Surrogate-model predictions

surrogate HSE06 gives a complex of In on the B site and interstitial Cl in h-BN (P63/mmc) a fixed-charge binding energy for In_B(0) + Cl_i(-1) → In_B–Cl_i(-1) of 1.36 eV. surrogate HSE06 predicts that B occupying one C site next to an extra Cu atom between lattice sites in C (Fd-3m) has a complex binding energy for total charge -1 of 0.32 eV. ML-HSE06 predicts that the nearest-neighbour configuration of the Cu-on-Ge substitution and Si on the Ge sublattice in alpha-quartz GeO2 has a fixed-charge binding energy for Cu_Ge(-2) + Si_Ge(0) → Cu_Ge–Si_Ge(-2) of 0.27 eV. estimated r2SCAN gives Ni(i) in the +1 charge state in BAs (F-43m) (zinc-blende) a migration barrier of 1.14 eV. ML-HSE06 gives a nearest-neighbor pair of Y replacing a Ga atom and Fe at a Ga site in β-Ga2O3 a complex binding energy for total charge +1 of 0.19 eV. surrogate HSE06 gives a complex of Al occupying one N site and substitutional P on the Al site at nearest-neighbour separation in 2H-AlN (remark: shallow levels aren't counted) a ε(+4/+2) − E_V of 1.83 eV. ML-estimated r2SCAN gives La_int with charge +1 in zinc-blende AlAs a migration barrier of 1.51 eV. ML-estimated HSE06 predicts that Sb occupying one Si site directly beside Pd on the Si sublattice in silicon has a neutral complex dissociation energy of 0.85 eV. ML-HSE06 gives the nearest-neighbour pair of La substituting for Hf and an interstitial O atom in HfZrO4 (Pc) (an ordered alloy) a complex binding energy for total charge -3 of 0.35 eV. ML-HSE06 predicts that Se on the P sublattice adjacent to Be on the Ga sublattice in zinc-blende GaP has a binding energy (positive if they attract) (Be_Ga(-1) + Se_P(+1) → Be_Ga–Se_P(0)) of 0.61 eV. ML-estimated HSE06 predicts that the La-on-In substitution paired with the B-on-Zn substitution at nearest-neighbour distance in InGaZnO4 (P2/m) (an ordered alloy) has an equilibrium binding energy at the conduction band's bottom of 0.27 eV. ML-estimated r2SCAN gives strontium hopping via vacancies in SiC (F-43m) (3C, on C's site, paired with a vacancy of C, charge 0) an energy barrier for diffusion (excluding formation) of 5.3 eV. estimated HSE06 predicts that a complex of Cu on the Si site and a Hf atom occupying a Si site in alpha-quartz SiO2 has a Fermi-level-dependent binding energy at the conduction band's bottom of 0.39 eV. estimated HSE06 predicts that Ta replacing a Hf atom paired with an Y_Hf substitution in hafnon, HfSiO4 has a binding energy at E_F = mid-gap of 0.33 eV. ML-estimated HSE06 predicts that In at a site normally held by Ge in the first coordination shell of the Al_Ge substitutional defect in diamond-cubic Ge (Fd-3m) (remark: shallow levels aren't counted) has a 0/-1 level relative to the VBM of 0.15 eV. surrogate HSE06 gives the N_O-N_i complex in monoclinic HfO2 (remark: shallow levels aren't counted) an energy of the -2/-4 transition below the conduction band bottom of 1.69 eV. estimated HSE06 predicts that aluminum on the tungsten site paired with copper at a tungsten site in tungstenite (WS2) (P63/mmc) has a binding energy (positive if they attract) (Fermi level at mid-gap) of 0.04 eV. estimated HSE06 predicts that the F_i-N_i complex in zinc-blende GaAs has a binding energy (positive if they attract) (F_i(-1) + N_i(-1) → F_i–N_i(-2)) of 0.09 eV. ML-HSE06 gives the F_As-V_Ga complex in In0.5Ga0.5As, with In and Ga in alternate (001) planes (the real alloy is mostly random) a binding energy for F_As(+2) + v_Ga(-2) → F_As–v_Ga(0) of 2.36 eV. ML-estimated HSE06 predicts that the 1NN complex of a single Lu atom replacing Al with one Ti atom in place of a host Al atom in α-Al2O3 has a charge-conserving binding energy for Lu_Al(+1) + Ti_Al(+1) → Lu_Al–Ti_Al(+2) of -0.17 eV. ML-HSE06 predicts that Si on In's site next to Zr on In's site in zinc-blende InP has a binding energy with pair and constituents neutral of -0.28 eV. estimated HSE06 predicts that an extra Na atom between lattice sites with the K_i defect as its nearest neighbour in alpha-GaN has a binding energy (positive if they attract) (K_i(+1) + Na_i(+1) → K_i–Na_i(+2)) of -0.31 eV. estimated r2SCAN gives As in interstitial configuration in the +5 charge state in garnet Y3Al5O12 a migration barrier of 1.68 eV. ML-r2SCAN predicts that cadmium migration by the vacancy mechanism in ZrO2 (P21/c) (monoclinic, on Zr's site, paired with a vacancy of Zr, charge -6) has a migration barrier of 2.18 eV. ML-predicted r2SCAN predicts that the +3 state of vacancy-assisted F on Te sites (with V_Te) in zinc-blende CdTe has a migration barrier of 1.36 eV. surrogate r2SCAN predicts that S migration by the vacancy mechanism in NiSi2 (Fm-3m) (fluorite-type, on Ni's site, paired with a vacancy of Ni) has a diffusion barrier of 2.77 eV. ML-r2SCAN gives interstitial Sn [+2] in bixbyite In2O3 a hopping barrier for long-range diffusion of 1.37 eV. surrogate HSE06 gives Ga on Mg's site next to Zr on Mg's site in rock-salt MgO a pair binding energy for a Fermi level at mid-gap of -0.71 eV. ML-r2SCAN gives vacancy-mediated W_Y (V_Y partner) carrying total charge 0 in Y2O3 (Ia-3) (bixbyite) a rate-limiting migration barrier of 3.34 eV. ML-estimated HSE06 predicts that Cu at a Ga site next to Te substituting for Sb in zinc-blende GaSb (F-43m) has a binding energy (positive if they attract) (Fermi level at mid-gap) of 0.7 eV. ML-predicted HSE06 gives the nearest-neighbour configuration of substitutional Ga on the Al site and the Mg_Al substitutional defect in rhombohedral LaAlO3 (R-3c) (remark: shallow levels aren't counted) a (0/-1) level measured from the valence band maximum of 0.37 eV. ML-HSE06 predicts that Zn substituting for Ce beside Si replacing a Ce atom in ceria (CeO2) (Fm-3m) has a binding energy of the complex formed via Si_Ce(0) + Zn_Ce(0) → Si_Ce–Zn_Ce(0) of 0.82 eV.